A fitted model's guesses for known or invented materials (not first-principles results).

When the (132) surface of Ti3Mn7Si2 in Immm is calculated with ML-RPBE, the DFT-RPBE adsorption energy E_ads of H is -0.87 eV.

We ran ML-r2SCAN on the (110) surface of Nb3Te in Pm-3n and found that its S adsorption energy (r2SCAN) is -3.39 eV.

We ran ML-RPBE on the (102) surface of YHfNi10 in Pmmm and found that its DFT-RPBE adsorption energy E_ads of H is -0.72 eV.

When the Pt₃Se₄(0001) surface in #166 is calculated with an ML model of the study of adsorption in HSE06+D4 (starting from r2SCAN's structures), the adsorption energy E_ads of OH calculated using HSE06 with the D4 dispersion correction is 1.29 eV.

We ran ML-r2SCAN on the (001) surface of HgGa2I4 in I-42m and found that its ΔE_ads(NH₃) at the r²SCAN level is -0.66 eV.

When the Zr₇FeNi₁₅Sb₆(102) surface in #123 is calculated with ML-r2SCAN, the ΔE_ads(CH₃) at the r²SCAN level is -0.09 eV.

We ran ML-RPBE on the NiCuSn₈(010) surface in #21 and found that its DFT-RPBE adsorption energy E_ads of C is 4.17 eV.

When the TaBeCo₄(100) surface in #221 is calculated with ML-r2SCAN, the F adsorption energy (r2SCAN) is -1.75 eV.